Estimated by a model fitted to DFT

We ran estimated HSE on the Mo–Ga complex (Mo_Zr–Ga_Zr) in monoclinic ZrO2 and found that its binding energy of the complex (Ga_Zr (q = -1) + Mo_Zr (q = +2) → (Ga_Zr–Mo_Zr) (q = +1), positive means attraction) is 0.71 eV.